Q: What does ML-r²SCAN+rVV10 give for Mo (110) on polar orthorhombic hafnia-type ZrO2 (100) (remark: this method failed a lab check)?
A: The work of interfacial separation per unit area is 2.2 J/m^2.

Task: estimate the ML-r²SCAN+rVV10 result for a Fm-3m TiC (100)/P2_1/c Ca3WO6 (001) junction (remark: this method failed a lab check).
Answer: interface separation energy 1.4 J/m^2

Q: What does ML-r²SCAN give for monoclinic LaW2SbO9 (P2_1/c)?
A: The m_h is 10 m_0.

Task: estimate the ML-r²SCAN+rVV10 result for an I4/m CsAgO (110)/P-4m2 AlInP2 (100) [zincblende (110)] junction (remark: this method failed a lab check).
Answer: interface separation energy 0.5 J/m^2

Q: What does ML-HSE give for triclinic Ba4Nb2O9 (P1)?
A: The predicted E_gap is 4.9 eV.

Task: estimate the ML-r²SCAN+rVV10 with HSE06 band edges result for Ni (111) on Cu2O (111).
Answer: Schottky barrier height for electrons 1.0 eV

Q: What does ML-r²SCAN give for the interface between Au3Mg and a-HfO2, with 7 interfacial O atoms per nm² (remark: a learned potential made the glass)?
A: The unrelaxed work of separation is 3.9 J/m^2.

Task: estimate the ML-r²SCAN result for orthorhombic Ba2BiInTe5 (Pnma).
Answer: modulus of rigidity (G) 13 GPa

Task: estimate the ML-r²SCAN result for the (001) tetragonal MgPd2Te surface (P4/mmm).
Answer: work function φ 4.8 eV

Q: What does ML-r²SCAN and r²SCAN+rVV10 give for monoclinic Al3SbTe2Se (Cm)?
A: The static dielectric constant is 10.

Task: estimate the ML-r²SCAN result for the (001) monoclinic C8H16Cl2N4O2 surface (P2_1) (from the bulk band edges).
Answer: E_vac − E_VBM 6.4 eV

Q: What does ML-HSE06 + spin-orbit coupling give for an Al0.9375Ga0.0625As0.875P0.125/InGaAs (50% In) heterostructure grown on Al0.75Ga0.25As(001) (remark: this method failed a lab check)?
A: The VBM of the first layer relative to the second layer is -0.8 eV.

Q: What does ML-HSE give for the (110) triclinic CsCuFeF6 surface (P-1) (from the bulk band edges)?
A: The E_vac − E_VBM is 8.1 eV.

Q: What does ML-r²SCAN give for orthorhombic GaY2NbO8 (Cmmm)?
A: The m_h is 2.1 m_0.

Task: estimate the ML-r²SCAN+D3 result for amorphous As16Ge84 (remark: a learned potential made the glass).
Answer: predicted electronic band gap ignoring tail states 1.3 eV

Q: What does ML-r²SCAN give for orthorhombic Ba2SrCaSi2 (Pmc2_1)?
A: The static dielectric constant is 30.

Task: estimate the ML-r²SCAN+U result for tetragonal Fr2NiF4 (I4/mmm).
Answer: predicted E_gap 4.9 eV

Task: estimate the ML-r²SCAN result for tetragonal LaPd4Zn2 (I4/mmm).
Answer: unscreened plasma frequency 4.4 eV

Q: What does ML-HSE06 + spin-orbit coupling give for a Si/Si0.46875Ge0.46875Sn0.0625 heterostructure grown on Si0.75Ge0.25(001) (remark: this method failed a lab check)?
A: The VBM of the first layer relative to the second layer is -0.6 eV.

Q: What does ML-HSE give for monoclinic RhTaO4 (P2/c)?
A: The electronic dielectric constant is 6.2.

Q: What does ML-r²SCAN give for Ba3Ni2Ga9 (Immm)?
A: The formation energy per atom is -0.4 eV per atom.

Task: estimate the ML-r²SCAN+rVV10 with HSE06 band edges result for P42/mnm MgF2(100) on F-43m BAs(110).
Answer: VBM of the film relative to the substrate -6.8 eV

Q: What does ML-r²SCAN+rVV10 with HSE06 band edges give for Pd (111) on Nb2O5 (110)?
A: The Schottky barrier height for electrons is 1.7 eV.

Task: estimate the ML-r²SCAN result for trigonal Nb2PtSe6 (P-3m1).
Answer: unscreened plasma frequency 2.3 eV

Q: What does ML-r²SCAN+rVV10 give for amorphous Si0.63B0.2P0.17O1.985 (remark: a learned potential made the glass)?
A: The formation energy per atom is -2.8 eV per atom.

Q: What does ML-r²SCAN+U give for orthorhombic BiZnVO5 (Pmmm)?
A: The predicted E_gap is 2.7 eV.

Task: estimate the ML-HSE result for the (210) face of orthorhombic BaTi2O5 (BT2) (Pnma) (from the bulk band edges).
Answer: E_vac − E_VBM 7.4 eV

Q: What does ML-r²SCAN give for the (01-12) rhombohedral GaIn6Ru surface (R-3m)?
A: The work function φ is 4.1 eV.

Task: estimate the ML-r²SCAN result for monoclinic ordered Sn0.6Ge0.4 (Pm).
Answer: predicted E_gap 0.0 eV

Task: estimate the ML-HSE06 + spin-orbit coupling result for an InAlAs (75% In)/Al0.25Ga0.75As0.0625Sb0.9375 heterostructure grown on In0.625Al0.375As(001) (remark: this method failed a lab check).
Answer: CBM of the second layer relative to the first layer 0.8 eV

Q: What does ML-r²SCAN+rVV10 with HSE06 band edges give for 1L GaS contacted by Pd (110) (remark: this method failed a lab check)?
A: The Schottky barrier height for electrons is 1.1 eV.

Task: estimate the ML-HSE result for La2AlCoO6 (P21/c).
Answer: formation energy per atom -3.0 eV per atom